Surrogate-model predictions

| Compound | Theory | Remark | Work of separation [J/m²] |
|---|---|---|---|
| orthorhombic ZrPtGe (001)/L12 ScRh3 (100) interface | ML-predicted r2SCAN+rVV10 | - | 4.47 |
| monoclinic molybdenum dioxide (10-1)/orthorhombic Cu2SnTe3 (010) interface | ML-predicted r2SCAN+rVV10 | - | 0.3 |
| P6/mmm YB2(10-11) on Fm-3m LiI(110) | ML-predicted r2SCAN+rVV10 | this method failed a lab check: work of separation | 0.76 |
| fcc copper (100)/tetragonal CoPt (001) interface | ML-predicted r2SCAN+rVV10 | - | 3.58 |
| FeB-type zirconium monogermanide (001)/bcc sodium (110) interface | ML-predicted r2SCAN+rVV10 | - | 1.02 |
| MAX-phase V2GaC (0001)/β-Ta2N (10-10) interface | ML-predicted r2SCAN+rVV10 | - | 4.43 |
| Pnma PtSi(100) on P6/mmm ScB2(10-11) | ML-predicted r2SCAN+rVV10 | - | 3.14 |
| hexagonal tantalum diboride (10-11)/trigonal MgBe2N2 (0001) interface | ML-predicted r2SCAN+rVV10 | this method failed a lab check: work of separation | 0.73 |
| monoclinic Nb6C5 (11-1)/cubic cobalt disilicide (110) interface | ML-predicted r2SCAN+rVV10 | - | 3.43 |
| Pnma Ni3B(010) on Fd-3m LaNi2(111) | ML-predicted r2SCAN+rVV10 | - | 3.75 |
| rutile ruthenium dioxide (101)/tetragonal CoPt (001) interface | ML-predicted r2SCAN+rVV10 | - | 3.35 |
| hexagonal LiPd (10-10)/CaCu5-type ThIr5 (10-10) interface | ML-predicted r2SCAN+rVV10 | - | 3.4 |
| rhombohedral Ti5Al2C3 (0001)/B2 HoRh (111) interface | ML-predicted r2SCAN+rVV10 | - | 3.84 |
| tetragonal zirconium trialuminide (101)/tetragonal CdZnTe2 (100) [zincblende (110)] interface | ML-predicted r2SCAN+rVV10 | this method failed a lab check: work of separation | 1.11 |
| cubic TiRu (110)/cubic PtAl (110) interface | ML-predicted r2SCAN+rVV10 | - | 3.86 |
| P63/m Nb3Te4(10-10) on Pm-3m LaCd(100) | ML-predicted r2SCAN+rVV10 | - | 1.63 |